a-Sb9Ga14Se72S5 | ML-r2SCAN+rVV10 (remark: a learned potential made the glass) | formation energy: -0.19 eV per atom
a-Sb38Mg35Te21Se6 | ML-r2SCAN+rVV10 (remark: a learned potential made the glass) | formation energy: -0.49 eV per atom
amorphous 69SiO2·31SnO2 | ML-r2SCAN+rVV10 (remark: a learned potential made the glass) | formation energy: -2.53 eV per atom
amorphous Ta46Ti27Si27 oxide | ML-r2SCAN+rVV10 (remark: a learned potential made the glass) | formation energy: -3.07 eV per atom